Surrogate-model predictions

Crystal	Space group	Case	Method	Remark	Result
α-Al2O3	-	Li substituting for Al next to a Na atom at an interstitial site	ML-estimated HSE06	shallow levels aren't counted	0/-1 charge-state transition energy above the VBM 1.1 eV
h-BN	P63/mmc	Ga_N-Hf_B complex	ML-HSE06	shallow levels aren't counted	transition level above valence band (+2/+1) 1.13 eV
wurtzite AlN	P63mc	complex of Cl replacing a N atom and Mn replacing an Al atom	ML-HSE06	shallow levels aren't counted	transition level above valence band (0/-1) 5.29 eV
monoclinic ZrO2	-	substitutional Mg on the Zr site paired with Ba substituting for Zr at nearest-neighbour distance	ML-predicted HSE06	-	binding energy of the complex formed via Ba_Zr(0) + Mg_Zr(-2) → Ba_Zr–Mg_Zr(-2) 1.54 eV
InP	-	Al interstitial in the +3 charge state, zinc-blende	ML-predicted HSE06	-	kinetic barrier to long-range diffusion 1.5 eV
rock-salt MgO	-	Cu on Mg's site next to F on O's site	ML-estimated HSE06	shallow levels aren't counted	CBM-referenced depth of ε(+1/0) 3.52 eV
monoclinic HfO2	-	nearest-neighbor pair of Sn on the Hf site and N at an O site	ML-predicted HSE06	-	pair binding energy at total charge +3 0.59 eV
HfZrO4	Pc	Ti at a site normally held by Zr adjacent to the As-on-O substitution, an ordered alloy	estimated HSE06	-	complex binding energy, As_O(+5) + Ti_Zr(0) → As_O–Ti_Zr(+5) 1.36 eV
ZnO	-	interstitially diffusing Al carrying total charge +1, wurtzite	ML-estimated r2SCAN	-	migration energy 1.11 eV
BAs	F-43m	Ta migration by the vacancy mechanism, zinc-blende, on B's site, paired with a vacancy of B, charge +1	ML-HSE06	-	migration barrier 4.16 eV
zinc-blende CdTe	-	Zr_i [+4]	estimated r2SCAN	-	kinetic barrier to long-range diffusion 1.52 eV
bulk 2H-WS2	-	silicon atom occupying a tungsten site beside an In_W substitution	surrogate HSE06	-	pair binding energy (In_W(-1) + Si_W(-1) → In_W–Si_W(-2)) 0.09 eV
Y2O3	-	interstitial Se atoms [-2], bixbyite	ML-estimated r2SCAN	-	hopping barrier for long-range diffusion 1.62 eV
tetragonal SrTiO3	I4/mcm	complex of In on the Sr site and Zn substituting for Sr	surrogate HSE06	-	complex binding energy for total charge +1 0.08 eV
α-SnO	-	nearest-neighbor pair of Li in place of one Sn atom and Al replacing a Sn atom	surrogate HSE06	shallow levels aren't counted	ε(0/-2) referenced to the valence band edge 0.54 eV
germanium	-	Mg substituting for Ge next to a Cr interstitial	ML-HSE06	-	pair binding energy (Mg_Ge(-2) + Cr_i(+1) → Mg_Ge–Cr_i(-1)) 0.93 eV
InGaZnO4	P2/m	Sn-on-In substitution immediately neighbouring the Zr_In substitutional defect, an ordered alloy	surrogate HSE06	-	binding energy (positive if they attract) (Sn_In(+1) + Zr_In(+1) → Sn_In–Zr_In(+2)) -0.27 eV
β-Ga2O3	-	Mo on Ga's site next to interstitial Ga	ML-HSE06	-	defect-pair binding energy for Mo_Ga(+1) + Ga_i(+3) → Mo_Ga–Ga_i(+4) -0.78 eV
zinc-blende AlAs	-	interstitial Ar carrying total charge 0	surrogate r2SCAN	-	migration barrier 1.13 eV
wurtzite BeO	-	vacancy on the Be sublattice as a nearest neighbour of substitutional C on the O site	ML-estimated HSE06	shallow levels aren't counted	energy of the +3/+2 transition above the valence band top 1.28 eV
C	Fd-3m	S on C's site next to interstitial Co	ML-estimated HSE06	-	binding energy associated with S_C(0) + Co_i(0) → S_C–Co_i(0) 2.08 eV
wurtzite GaN	P63mc	Mo substituting for Ga directly beside one H atom in an interstitial position	ML-estimated HSE06	-	binding energy for all-neutral constituents 1.5 eV
rutile GeO2	-	nearest-neighbor pair of an extra, interstitial Mn atom and a Ba_Ge substitution	estimated HSE06	shallow levels aren't counted	transition level above valence band (0/-1) 3.3 eV
rutile SnO2	-	first-neighbour pair formed by one Cu atom in place of a host Sn atom and an interstitial Fe atom	ML-estimated HSE06	shallow levels aren't counted	(+2/+1) level measured from the valence band maximum 0.06 eV
zinc-blende GaP	F-43m	Ge on Ga's site next to S on P's site	ML-estimated HSE06	-	defect-pair binding energy for Ge_Ga(+1) + S_P(+1) → Ge_Ga–S_P(+2) -0.63 eV
zinc-blende ZnS	-	+1 state of Hf(i)	ML-estimated HSE06	-	energy barrier for diffusion (excluding formation) 1.42 eV
β-Si3N4	-	single Na interstitial and Ge substituting for Si on neighbouring sites	ML-HSE06	-	binding energy (positive if they attract) (Ge_Si(0) + Na_i(+1) → Ge_Si–Na_i(+1)) 0.1 eV
fluorite CaF2	-	W_Ca-V_Ca complex	surrogate HSE06	-	energy lowering upon pairing, W_Ca(+2) + v_Ca(0) → W_Ca–v_Ca(+2) 0.32 eV
sinoite (Si2N2O)	-	Zn on Si's site next to a vacancy of Si	surrogate HSE06	-	defect-pair binding energy for Zn_Si(-1) + v_Si(+1) → Zn_Si–v_Si(0) 2.05 eV
Y3Al5O12	-	As interstitial in the +3 charge state, garnet	ML-estimated r2SCAN	-	migration barrier 1.21 eV
In0.5Ga0.5As, with In and Ga in alternate (001) planes (the real alloy is mostly random)	-	Nb_In-Sb_Ga complex	ML-predicted HSE06	-	binding energy (positive if they attract) (Nb_In(0) + Sb_Ga(+2) → Nb_In–Sb_Ga(+2)) 0.14 eV
ZnSe	F-43m	Fe interstitial carrying total charge 0, zinc-blende	ML-estimated r2SCAN	-	activation energy for migration 0.54 eV